Surrogate-model predictions

compound; theory; remark; work of separation [J/m²]
Ag (111) (Fm-3m) on a SrTl (110) (Pm-3m) substrate; ML-estimated r²SCAN+rVV10; -; 1.64
ThSe (100) (Fm-3m) on a V (110) (Im-3m) substrate; ML-estimated r²SCAN+rVV10; -; 2.44
P-3m1 Ta2C(0001) on Pm-3m YMg(100); ML-estimated r²SCAN+rVV10; -; 2.91
Ta2B (001) (I4/mcm) on a Nb (111) (Im-3m) substrate; ML-estimated r²SCAN+rVV10; -; 4.68
Pm-3m Cu3Au(100) on P-6m2 NbN(10-11); ML-estimated r²SCAN+rVV10; -; 3.31
TaO2 (100) (P4_2/mnm) on a MoO2 (001) (P4_2/mnm) substrate; ML-estimated r²SCAN+rVV10; -; 1.4
Ge2As2Te5 (0001) (P-3m1) on a KN3 (100) (I4/mcm) substrate; ML-estimated r²SCAN+rVV10; -; 0.24
P6/mmm LaZn5(10-10) on P63/mmc RhTe(10-10); ML-estimated r²SCAN+rVV10; -; 2.17
Cu (111) (Fm-3m) on a Cs2PbCl6 (111) (Fm-3m) substrate; ML-estimated r²SCAN+rVV10; this method failed a lab check: work of separation; 1.34
WC (10-11) (P-6m2) on a MgO (100) (Fm-3m) substrate; ML-estimated r²SCAN+rVV10; this method failed a lab check: work of separation; 0.95
R32 Ni3S2(21-31) on Im-3m Nb(111); ML-estimated r²SCAN+rVV10; -; 3.64
LaGa2 (10-12) (P6/mmm) on a Cu2O (110) (Pn-3m) substrate; ML-estimated r²SCAN+rVV10; this method failed a lab check: work of separation; 2.77
Gd2BiO2 (103) (I4/mmm) on a Ta5B6 (010) (Cmmm) substrate; ML-estimated r²SCAN+rVV10; -; 2.04
Pm-3n V3Si(111) on Pm-3m ScPd3(111); ML-estimated r²SCAN+rVV10; -; 3.58
P4mm PbTiO3(100) on P-4m2 AlInP2(001) [zincblende (100)]; ML-estimated r²SCAN+rVV10; -; 1.19
R-3m KDyS2(10-14) on P63/mmc CaIn2P2(10-10); ML-estimated r²SCAN+rVV10; -; 0.67
Ibam V6Si5(110) on P63/mmc MnAs(10-10); ML-estimated r²SCAN+rVV10; -; 2.43
NbFeSb (110) (F-43m) on a BaF2 (110) (Fm-3m) substrate; ML-estimated r²SCAN+rVV10; -; 0.97
PdCoO2 (01-12) (R-3m) on a Bi2O2Te (103) (I4/mmm) substrate; ML-estimated r²SCAN+rVV10; this method failed a lab check: work of separation; 1.09
P-4m2 Ga2AsP(001) [zincblende (100)] on Cmc21 Bi2GeO5(100); ML-estimated r²SCAN+rVV10; -; 1.53
Rh2P (111) (Fm-3m) on a ZnWO4 (110) (P2/c) substrate; ML-estimated r²SCAN+rVV10; this method failed a lab check: work of separation; 1.22
Pm-3m YbHg(110) on Fm-3m Li2Se(111); ML-estimated r²SCAN+rVV10; this method failed a lab check: work of separation; 0.82
P-3m1 Tm2O2S(0001) on P-3m1 Li2CeN2(0001); ML-estimated r²SCAN+rVV10; -; 1.43
P42/mnm TiO2(100) on Fm-3m NaBr(100); ML-estimated r²SCAN+rVV10; -; 0.2
NbB2 (11-20) (P6/mmm) on a Si2N2O (100) (Cmc2_1) substrate; ML-estimated r²SCAN+rVV10; this method failed a lab check: work of separation; 2.54
V5Si3 (101) (I4/mcm) on a Li2CN2 (101) (I4/mmm) substrate; ML-estimated r²SCAN+rVV10; this method failed a lab check: work of separation; 1.24
NiSb (0001) (P6_3/mmc) on a Ho2O2Se (0001) (P-3m1) substrate; ML-estimated r²SCAN+rVV10; this method failed a lab check: work of separation; 2.2
ScGe (001) (Cmcm) on a Lu (0001) (P6_3/mmc) substrate; ML-estimated r²SCAN+rVV10; -; 2.45
TiSi (110) (Pnma) on a Mn5Ge3 (10-10) (P6_3/mcm) substrate; ML-estimated r²SCAN+rVV10; -; 2.56
VTc (110) (Pm-3m) on a Fe3Al (110) (Fm-3m) substrate; ML-estimated r²SCAN+rVV10; -; 5.82
Ca (111) on a HfSiO4 (100) substrate; ML-estimated r²SCAN+rVV10; this method failed a lab check: a work of adhesion's change between two substrates; 1.34
Pm-3n Nb3Pt(100) on P63/mmc Ta2AlC(0001); ML-estimated r²SCAN+rVV10; -; 5.43